According to ML-r2SCAN+rVV10, Fd-3m TiW(110) [bcc (110)] on R-3m Bi2Se3(0001) (remark: this method failed a lab check) has a work of separation of 2.69 J m⁻². At the ML model of a dielectric-dependent hybrid with spin–orbit coupling level, YInO3/La0.5Y0.5ScO3 on KNbO3(001) (remark: this method failed a lab check) shows a conduction-band edge of the second layer above that of the first layer of 1.35 eV. According to an ML model of a dielectric-dependent hybrid with spin–orbit coupling, the interface of β-(AlxGa1−x)2O3 (x = 0.25) with β-Al1.25In0.25Ga0.5O3, pseudomorphic on β-AlIn0.25Ga0.75O3(−201) (remark: this method failed a lab check) has a conduction-band edge of the second layer above that of the first layer of 0.45 eV. According to ML-r²SCAN, VOs3B8 (P63/mmc) has a predicted band gap of 0.00 eV. At the ML-r²SCAN level, a crystalline Ti3AlC4 electrode on a-HfO2 (remark: a learned potential made the glass; this method failed a lab check) shows an effective work function of 3.52 eV. According to an ML model of a dielectric-dependent hybrid with spin–orbit coupling, the interface of BaHfxTi1−xO3 (x = 0.25) with LaScSe3, pseudomorphic on BaSn0.75Ti0.25O3(001) (remark: this method failed a lab check) has a conduction-band edge of the second layer above that of the first layer of 1.15 eV. According to ML-r²SCAN, intermetallic SrInCr (No. 129) has a plasma frequency ω_p of 2.84 eV. At the ML-r2SCAN+rVV10 level, K2MgSiSe4 (I-42m) shows a m_h* of 1.34 m₀.